Surrogate-model predictions

- CaTiO3(100) deposited on Ba3SiO5(112): ML-predicted r²SCAN+rVV10 work of separation 0.65 J/m²
- P63/mcm Ti5Si3(0001) on P63mc Ru7B3(0001): ML-predicted r²SCAN+rVV10 work of separation 5.32 J/m²
- BaTe3(001) deposited on Ag2ZnSnS4(001): ML-predicted r²SCAN+rVV10 work of separation 0.4 J/m²
- Ti5Se4(100) deposited on YCu5(11-21): ML-predicted r²SCAN+rVV10 work of separation 1.27 J/m²
- WC(10-10) deposited on CoB(210): ML-predicted r²SCAN+rVV10 work of separation 4.18 J/m²
- TaTe4(100) deposited on SiC2N4(100): ML-predicted r²SCAN+rVV10 (remark: this method failed a lab check: work of separation) work of separation 0.63 J/m²
- P4/mmm NbRu(101) on I4/mmm ZrH2(112): ML-predicted r²SCAN+rVV10 work of separation 2.93 J/m²
- Rh(111) on CeO2(111) (fluorite structure): ML-predicted r²SCAN+rVV10 (remark: this method failed a lab check: a work of adhesion's change between two substrates) work of separation 1.68 J/m²